These calculated values have been blurred a little, so none is exact

cassiterite (SnO2), Zn on Sn's site next to a vacancy of O | approximate HSE06 | energy lowering upon pairing, Zn_Sn(0) + v_O(+2) → Zn_Sn–v_O(+2) 1.41 eV
bixbyite In2O3 (Ia-3), C on O's site next to W on In's site | approximate HSE06 (remark: C_O(+6) may not be converged; a level of C_O–W_In may be missing) | binding energy for E_F pinned at mid-gap -3.38 eV
monoclinic HfO2 (P21/c), one Ta atom in place of a host Hf atom paired with a single H interstitial at nearest-neighbour distance | approximate HSE06 | complex binding energy for total charge -1 0.07 eV
α-Al2O3, C in place of one Al atom next to a Zn atom occupying an Al site | approximate HSE06 (remark: C_Al–Zn_Al(-6) has rearranged away from the named sites; the host may rearrange around C_Al–Zn_Al(-6); C_Al–Zn_Al(-6) may not be converged; the host may rearrange around C_Al(-3)) | charge-conserving binding energy for C_Al(-3) + Zn_Al(-1) + 2 e⁻ → C_Al–Zn_Al(-6) 2.18 eV
4H-SiC, C at a Si site paired with C on the Si site | approximate HSE06 | binding energy of the complex formed via C_Si(0) + C_Si(0) + 2 h⁺ → C_Si–C_Si(+2) 0.23 eV
hafnon, HfSiO4, first-neighbour pair formed by the F_O substitutional defect and Si on the Hf sublattice | approximate HSE06 | binding energy (positive if they attract) (F_O(+1) + Si_Hf(0) → F_O–Si_Hf(+1)) 1.3 eV
Hf0.5Zr0.5O2 in hafnia's polar orthorhombic form, with Hf and Zr in alternate (001) planes, C_O-W_Hf pair | approximate HSE06 | binding energy for C_O(-2) + W_Hf(0) → C_O–W_Hf(-2) 0.85 eV
monoclinic ZrO2, carbon atom occupying an oxygen site paired with yttrium in place of one zirconium atom | approximate HSE06 | binding energy (positive if they attract) (Fermi level at mid-gap) 1.31 eV
wurtzite GaN, complex of a C_N substitution and interstitial lithium | approximate HSE06 | binding energy, neutral complex from neutral partners 2.88 eV
silicon, As_Si-C_i complex | approximate HSE06 | binding energy (positive if they attract) (As_Si(+1) + C_i(-1) + e⁻ → As_Si–C_i(-1)) 0.51 eV
β-Si3N4, Al on Si's site next to C on N's site | approximate HSE06 | binding energy (Fermi level at mid-gap) -1.46 eV
beta-Ga2O3 (C2/m), nearest-neighbour configuration of one Li atom in place of a host Ga atom and Cl occupying one O site | approximate HSE06 | binding energy evaluated at mid-gap 1.72 eV